compound  space group  method  result
U₃Cr₂As₅  I4/mmm  ML-r²SCAN  interband contribution to ε_2 at 1.5 eV 17
Mg14TmAl  P-6m2  ML-r²SCAN  interband contribution to ε_2 at 3 eV 4.8
Ti₄MoP₄N  Amm2  ML-r²SCAN  density of states at the Fermi level 0.44 per eV per atom
Pd(100) (Fm-3m)/NdCd(110) (Pm-3m) interface  -  ML-r2SCAN+rVV10  ΔΦ (Pd relative to NdCd) 1.7 eV